ML-r2SCAN predicts that Y2PdSn2 (No. 12) has a B_0 of 83 GPa.
ML-r2SCAN predicts that Nb8Mg (I4/mmm) has a B_0 of 149 GPa.